Ir on H-terminated diamond(110) / ML-r2SCAN / interface energy: 1.98 J/m²
In0.25Al0.625Ga0.125Sb/GaAs0.3125Sb0.6875 on InP(001) / ML-HSE06 with spin–orbit coupling (remark: this method failed a lab check) / hole barrier from the first layer into the second: 0.09 eV
GaCr(BO$_{3}$)$_{2}$ in R-3, #148 / ML-HSE06 / electronic permittivity: 3.67
titanium ruthenium silicide (Ti$_{3}$Ru$_{4}$Si) in P4/mmm, #123 / ML-PBEsol / phonon-limited resistivity at 300 K: 13.2 μΩ cm